Properties predicted by machine learning for known or invented materials (not simulated directly)

## amorphous Si0.8Al0.2O0.76N0.76 on Si
ML-r²SCAN with hybrid band edges results
remark: a learned potential made the glass; this method failed a lab check
conduction band offset (CBO, the insulator relative to the semiconductor): 2.06 eV

## a-Dy0.7Si0.3O1.65/Si
ML-r²SCAN with hybrid band edges results
remark: a learned potential made the glass; this method failed a lab check; 4f levels left out
conduction band offset (CBO, the insulator relative to the semiconductor): 2.00 eV

## a-Dy2O3/Ge
ML-r²SCAN with hybrid band edges results
remark: a learned potential made the glass; this method failed a lab check; 4f levels left out
conduction band offset (CBO, the insulator relative to the semiconductor): 2.37 eV

## amorphous Dy0.9Y0.1O1.5 on monolayer MoS2
ML-r²SCAN with hybrid band edges results
remark: a learned potential made the glass; this method failed a lab check; 4f levels left out
conduction band offset (CBO, the insulator relative to the semiconductor): 3.31 eV

## a-Nb0.6Ga0.4O2.1/1L MoTe2
ML-r²SCAN with hybrid band edges results
remark: a learned potential made the glass; this method failed a lab check
conduction band offset (CBO, the insulator relative to the semiconductor): 0.22 eV

## a-Ge0.8Sr0.2O1.8/1L MoTe2
ML-r²SCAN with hybrid band edges results
remark: a learned potential made the glass; this method failed a lab check
conduction band offset (CBO, the insulator relative to the semiconductor): 0.49 eV

## a-Hf0.8Y0.2O1.9/3C-SiC
ML-r²SCAN with hybrid band edges results
remark: a learned potential made the glass; this method failed a lab check
conduction band offset (CBO, the insulator relative to the semiconductor): 2.54 eV

## amorphous Hf0.7Ta0.3O2.15 on Ge
ML-r²SCAN with hybrid band edges results
remark: a learned potential made the glass; this method failed a lab check
conduction band offset (CBO, the insulator relative to the semiconductor): 2.29 eV

## a-Hf0.8Y0.2O1.16N0.5/GaN
ML-r²SCAN with hybrid band edges results
remark: a learned potential made the glass; this method failed a lab check
conduction band offset (CBO, the insulator relative to the semiconductor): 1.14 eV

## a-Hf0.9Ti0.1O2/GaN
ML-r²SCAN with hybrid band edges results
remark: a learned potential made the glass; this method failed a lab check
conduction band offset (CBO, the insulator relative to the semiconductor): 1.55 eV

## a-Ga0.6Al0.4O1.5/Si
ML-r²SCAN with hybrid band edges results
remark: a learned potential made the glass; this method failed a lab check
conduction band offset (CBO, the insulator relative to the semiconductor): 0.01 eV

## a-Tm2O3/Ge
ML-r²SCAN with hybrid band edges results
remark: a learned potential made the glass; this method failed a lab check; 4f levels left out
conduction band offset (CBO, the insulator relative to the semiconductor): 2.61 eV